Estimates from a network trained on simulations for real and hypothetical materials (not simulated directly).

Formula  Space group  Method  Hydrostatic bulk modulus [GPa]
monoclinic Sc6Tl2Ge3Pt2  No. 14  ML-r2SCAN  87
TiTeGa  P63/mmc  ML-r2SCAN  62
Ca3Mg2Zn2Si2  C2/m  ML-r2SCAN  45
hexagonal CrNbSe4  No. 187  ML-r2SCAN+rVV10  32